Neural-network predictions

At the ML-DFT-r2SCAN level, Ag8GeO6(210) surface (space group #33) shows an ionization energy of 5.73 eV.
According to ML-r2SCAN+rVV10, the (10-1) surface of TaNb3Te8I8 (space group Pm) has an ionization energy of 5.12 eV.
According to ML-DFT-r2SCAN, the (10-1) surface of Ca2AuTaO6 (space group P21/m) has an ionization energy of 5.58 eV.
According to ML-DFT-r2SCAN, the (10-1) facet of Ba2CuO3 (barium copper oxide) (space group #15) has an ionization energy of 2.63 eV.
According to ML-r2SCAN+rVV10, YB3Te6(3-1-21) surface (space group #163) has an ionization energy of 5.30 eV.
According to ML-r2SCAN+rVV10, Ca2YAgHg2O6(102) surface (space group #11) has an ionization energy of 5.03 eV.
At the ML-r2SCAN+U level, the (001) surface of TiO(SeO4) (space group P4/n) shows an ionization energy of 9.42 eV.
According to ML-r2SCAN+rVV10, Ra3(PO4)2(10-14) surface (space group #166) has an ionization energy of 5.35 eV.